Estimates for ideal, clean interfaces

crystal; theory; remark; ideal work of separation (W_sep) [J m-2]
CaAl4O7(100) (C2/c) covered by LuRh2(111) (Fd-3m); estimated r2SCAN+rVV10; this method failed a lab check: work of separation; 1.78
InBr(010) (Cmcm) covered by HfSe2(0001) (P-3m1); estimated r2SCAN+rVV10; -; 0.32